Machine-learning estimates, not calculations

Task: estimate the ML-r²SCAN+rVV10 result for LaPt2(111) deposited on La4Ti3O12(01-12) (remark: this method failed a lab check: work of separation).
Answer: work of separation W_sep 2.45 J/m2

Task: estimate the ML-r²SCAN+rVV10 result for Nb3Te(110) deposited on CdP2(100) (remark: this method failed a lab check: work of separation).
Answer: work of separation W_sep 2.97 J/m2

Task: estimate the ML-r²SCAN+rVV10 result for NbAu2(11-20) deposited on tetragonal PbTiO3(100) (remark: this method failed a lab check: work of separation).
Answer: work of separation W_sep 1.64 J/m2

Q: What does ML-r²SCAN+rVV10 give for R-3m RbHoO2(0001) on I-42d MgGeP2(100)?
A: The work of separation W_sep is 0.4 J/m2.